Machine-learning estimates, not calculations

| Compound | Space group | Case | Method | Remark | Result |
|---|---|---|---|---|---|
| zircon (ZrSiO₄) | - | Be–Ba defect pair (Be_Zr–Ba_Zr) | surrogate DFT-HSE06 | shallow levels aren't counted | E_CBM - E(-/2-) 5.01 eV |
| 3C-SiC | F-43m | Cl on C's site next to S on C's site | estimated DFT-HSE06 | shallow levels aren't counted | E_CBM - E(2+/+) 0.28 eV |
| monoclinic ZrO2 | P21/c | B on Zr's site next to Ga on Zr's site | ML-estimated DFT-HSE06 | shallow levels aren't counted | E_CBM - E(0/2-) 3.77 eV |
| polar orthorhombic hafnia | Pca2₁, no. 29 | interstitial vanadium atom paired with an As dopant on a Hf site | estimated DFT-HSE06 | shallow levels aren't counted | E_CBM - E(4+/2+) 3.53 eV |
| 2H-tungsten disulphide | - | O–Ca defect pair (Oᵢ–Ca_W) | surrogate DFT-HSE06 | shallow levels aren't counted | E_CBM - E(-/2-) 0.72 eV |